Estimates, from a fitted model

Columns: ML-estimated Debye temperature [K]; ML-estimated rigidity modulus [GPa]
Rb0.5K0.5Br is 149, 7.1
HfAs0.846Ge0.094 is 308, 72
Sr2CuTe0.92W0.08O6 (I4/m, no. 87) is 391, 53
SrCo2Ge9 is 329, 48
ZrAl2As2 is 368, 52
SmSbFe is 256, 40
SrCrFeAs2 is 252, 32
CuNi3S is 338, 55
AgIr (Cmcm, no. 63) is 270, 73
boron monoxide is 617, 41
Ta0.87Sc0.13Al3 is 516, 100
NdGa2SbTe5S is 187, 19
OsB1.9P0.1 is 551, 180
V0.4Ta0.6 is 257, 51
SrBi2 is 148, 17
Ge2Cr2Sb2OH2 is 235, 27
Al1.01Co0.0346Ge0.4604Ni0.495 is 433, 60
Ni9Mg4B2 is 452, 68
SrTbCl5 is 231, 16
AgSnF5 is 223, 14
TiAlPd2 is 256, 37
V2TiSe4 is 300, 45
NbY is 240, 30
Al0.26Zr0.74Ru is 384, 90